Wherever a method is named below, the value is a machine-learned estimate of what it would give, not a calculation or measurement. Some random noise has been added.

The pair binding energy (neutral charge states, negative if unbound) that ML-predicted HSE06 assigns to Ag on the Y sublattice directly beside one Zn atom in an interstitial position in bixbyite Y2O3 is 6.9 eV.
The ML-predicted HSE06 data give the neutral binding energy (referenced to the two isolated neutral defects, positive if pairing is favoured) for an extra Fe atom on the monolayer next to one Fe atom in place of a host Mo atom in monolayer MoS2 as about 2.91 eV.
This section concerns a single vanadium atom replacing Ge with W on a host lattice site as its nearest neighbour in Ge (Fd-3m) (remark: all defects neutral), whose binding energy in ML-predicted HSE06 is 1.71 eV.
In the ML-predicted r2SCAN+rVV10 description of the Cd(0001)/B-ended ZrB2(0001) (aluminium diboride structure) interface after the addition of Cl impurities at 8.7e14 cm⁻² (remark: this method has passed no lab check, and failed one on pairs that react), the relaxed adhesion energy (work per area to split the interface, minimized over which surface keeps the impurity) is 0.2 J/m2.
With ML-predicted r2SCAN, the impurity-modified work of separation for TaN-ended ε-TaN-type TaN(11-21) coated with Cr(110), with 4.3 atoms of B per square nanometre at the boundary (remark: not checked against measurements) is about 3.8 J/m2.
Method: ML-predicted r2SCAN; property: relaxed separation work; structure: Pt(111) on Al2SiO5(001) (andalusite structure) with an amount of F equivalent to 2/3 ML between them (remark: not checked against measurements); value: 1.3 J/m².
Turning to NbPt2 on Si(110) with a single Se atom replacing Si at the interface (remark: an idealized interface), the ML-predicted r2SCAN bulk-to-interface segregation energy amounts to -2.1 eV.
Checked the ML-predicted HSE06 defect-pair binding energy for a pair of adjacent defects in In0.5Ga0.5As, with In and Ga in alternate (001) planes (the real alloy is mostly random) comprising the Cl_i defect and Si occupying one As site (remark: all defects neutral) and got 0.98 eV.
ML-predicted r2SCAN+rVV10 puts the relaxed work of separation (impurity left on the energetically preferred surface) for a layer of TiAl(101) on a substrate of Hf-ended SrHfO3(101) (orthorhombic perovskite structure) with 13.6 atoms/nm² of C sandwiched between them (remark: this method failed a lab check: a work of adhesion's change between two substrates) at 1.1 J/m².
Turning to the Yb3Ge5/Ge(001) heterointerface hosting the Al_i defect (remark: an idealized interface), the ML-predicted r2SCAN dopant segregation energy amounts to about -1.7 eV.
According to ML-predicted r2SCAN, the segregation energy (dopant energy at the best interface site minus that inside the semiconductor) for one Sn atom in place of a host Si atom at the amorphous Sc0.9Hf0.1O1.55/Si(001) interface (remark: an idealized interface; a learned potential made the glass) equals -0.3 eV.
The predicted capture energy (drop in energy on adding one neutral interstitial to the neutral cluster) for germanium containing the Cu_i defect attached to a vacancy whose nearest neighbours include two In, using ML-predicted HSE06, is about 1.92 eV.
Result for Ag(111) deposited over 8.2 S atoms per square nanometre on baddeleyite-type HfO2(111) (remark: this method failed a lab check: a work of adhesion's change between two substrates), ML-predicted r2SCAN+rVV10 level, relaxed work of separation: 0.6 J/m².
Modelling the TiN(001)/LaPO4(010) (monazite structure) interface with F at 4.6 atoms per nm² (remark: this method failed a lab check: a work of adhesion's change between two substrates) with ML-predicted r2SCAN+rVV10, one finds that the relaxed separation work is 0.8 J/m².
Within ML-predicted r2SCAN+rVV10, the work of separation after relaxation for RuAl(110) in contact with rhombohedral MoB2-type MoB2(10-14) across an interface containing Mg at a dose of 8.6e14 cm^-2 (remark: this method has passed no lab check, and failed one on pairs that react) comes to 2.5 J/m2.
Note on Pt at an interstitial site at the interface of LaRh3 on Ge(001) (remark: an idealized interface): minimum segregation energy (interface minus semiconductor interior, at the most favourable site) with ML-predicted r2SCAN is -2.8 eV.
